Values estimated by a neural network for materials that may not exist (not calculations)

At the ML-r2SCAN with HSE06's shift level, non-crystalline germanium-tellurium-sulfur (46 at.% Ge, 17 at.% Te and 37 at.% S) (remark: a learned potential made the glass; this method failed a lab check) shows an estimated E_Tauc of 0.78 eV. At the ML-r2SCAN+U level, SrNi(SeO4)2 (space group R-3) (remark: without LO-TO splitting) shows a top zone-centre optical mode of 899 cm-1. According to ML-DFT (r2SCAN), non-crystalline Ta-Bi-La-O (cation ratio Ta:Bi:La = 65:25:10) (remark: a learned potential made the glass) has a static dielectric constant of 22.4. According to ML-r2SCAN+rVV10, amorphous Se86Hf14 oxide (remark: a learned potential made the glass) has a mass density of 4.68 g/cm^3. According to ML-r2SCAN with HSE06 band edges, a HfAl3 contact to InAlAs2(001) (remark: this method failed a lab check) has an n-type SBH of 0.40 eV. According to ML-DFT (r2SCAN), one germanium and one magnesium atom with their lattice sites swapped in magnesium germanide (space group Fm-3m) (charge: 0) has a ΔE for site exchange of a nearby atom pair of 4.46 eV. At the ML-RPBE level, a (0001)-oriented AlCo3 surface (space group P-6m2) shows a hydrogen adsorption energy calculated with the RPBE functional of -0.48 eV. According to ML-DFT (r2SCAN), a neutral Se vacancy in Cs6KNaMo6Se10 (space group P3121) (Se-rich) has an E_f of 3.85 eV. At the ML-r2SCAN+rVV10 level, Ga2MnRh4V (space group P4/mmm) shows a shear modulus of 90 GPa. At the ML-HSE06 + spin-orbit coupling level, In0.125Al0.6875Ga0.1875N/AlN on In0.125Al0.875N(0001) (remark: this method failed a lab check) shows a CBO (AlN − In0.125Al0.6875Ga0.1875N) of 1.05 eV. According to ML-hybrid DFT (HSE06), Mn7O12Sm (space group Amm2) (remark: 4f levels left out) has an estimated energy gap of 0.19 eV. At the ML-r2SCAN+rVV10 level, BiLi5MoO8Zr2 (space group P-1) shows an estimated energy gap of 0.61 eV. At the ML model of the study of a defect (r2SCAN+rVV10, against HSE06's band edges) level, interstitial hydrogen in AgBS2 (space group Pca21) (remark: further charges may be stable) shows a ΔHf of the defect at EF = E_VBM + Eg/2 in its most favorable growth limit of 1.61 eV. At the ML-DFT (r2SCAN) level, the a-SiO2/a-HfO2 interface with BO_x interlayer (remark: a learned potential made the glass; this method failed a lab check; the HfO2 is largely crystalline) shows a ΔVth of -0.140 V. At the ML-r2SCAN, quasi-harmonic to first order level, FNa5Nd4O16Si4 (space group I-4) shows a direction-averaged linear expansion coefficient αL(300 K) computed with the r2SCAN functional of 11.8 10⁻⁶/K. According to ML-hybrid DFT (HSE06), As3Ga4P (space group Pmm2) has an estimated energy gap of 1.60 eV.